| formula | space group | case | method | energy cost of swapping two nearby atoms [eV] |
|---|---|---|---|---|
| SbAs (antimony arsenide) | Pnma | (Sb_As + As_Sb) defect complex, charge: 0 | ML-r2SCAN meta-GGA | 0.49 |
| Mg2MnGa | Fm-3m | Ga and Mn on each other's sites, charge: 0 | ML-r2SCAN meta-GGA | 0.25 |
| ZnCu2SnGeS6 | P-1 | (Zn_Cu + Cu_Zn) defect complex, charge: 0 | ML-r2SCAN meta-GGA | 0.27 |
| Cd11Zn4IrTe16 | I-42m | (Ir_Zn + Zn_Ir) defect complex, charge: 0 | ML-r2SCAN+rVV10 | 1.75 |
| Ti6Mn3Fe2Pd4Rh11 | P4mm | (Rh_Mn + Mn_Rh) defect complex, charge: 0 | ML-r2SCAN meta-GGA | 0.10 |
| HfZr4N4 | I4/m | Hf and Zr on each other's sites, charge: 0 | ML-r2SCAN meta-GGA | 0.09 |
| SrCuIn2 | Cmcm | Cu and In on each other's sites, charge: 0 | ML-r2SCAN meta-GGA | 0.76 |
| Sr2BWO6 | Pnnm | (B_W + W_B) defect complex, charge: 0 | ML-r2SCAN+U | 2.38 |
| YIr2Au2 | I4/mmm | Ir and Au on each other's sites, charge: 0 | ML-r2SCAN meta-GGA | 0.25 |
| Ru2NbIn | Fm-3m | In and Nb on each other's sites, charge: 0 | ML-r2SCAN meta-GGA | 1.36 |
| Ge4Se3Te | P-1 | Te and Se on each other's sites, charge: 0 | ML-r2SCAN+rVV10 | 0.04 |
| LaAlTeO2 | P-1 | (La_Te + Te_La) defect complex, charge: 0 | ML-r2SCAN meta-GGA | 8.72 |
| defect spinel Zn2Ti3O8 | - | (Ti_Zn + Zn_Ti) defect complex, charge: 0 | ML-r2SCAN meta-GGA | 1.29 |
| AgTiNbO5 | P21/c | Ag and Ti on each other's sites, charge: 0 | ML-r2SCAN meta-GGA | 2.18 |
| Ag2FeSiSe4 | Pmn21 | Ag and Si on each other's sites, charge: 0 | ML-r2SCAN meta-GGA | 2.13 |
| In2Mo3O12 (indium molybdate) | Pmm2 | (In_Mo + Mo_In) defect complex, charge: 0 | ML-r2SCAN meta-GGA | 4.35 |